Note: every value here is a machine-learned estimate of the named method's result; none was calculated or measured. Some random noise has been added.

Question: For an interstitial O atom at the buried interface of Ca5Ge3 (relaxed from COD 1525750)-covered Si(001) (remark: an idealized interface), what is the interfacial segregation energy in estimated r2SCAN? Answer: -2.3 eV.
Property: bulk-to-interface transfer energy (dopant energy at the best interface site minus that in the semiconductor); system: the Mo interstitial at the interface that SiGe(001) forms with Os (remark: an idealized interface); estimated r2SCAN value: -3.1 eV.
We report the estimated r2SCAN minimum segregation energy (interface minus semiconductor interior, at the most favourable site) for the Au_i defect at an interface site in the amorphous Y0.6B0.4O1.5/Si(001) stack (remark: an idealized interface; a learned potential made the glass) as -0.99 eV.
With exchange and correlation described by estimated r2SCAN, the interface segregation energy for the Ag interstitial where Hf4CuSi4 (relaxed from COD 7213544) meets SiGe(110) (remark: an idealized interface) is about -1.8 eV.
Our estimated r2SCAN estimate of the interfacial segregation energy for a single Sb atom replacing Ge at the interface of Mo (bcc) on Ge(110) (remark: an idealized interface) is -1.31 eV.
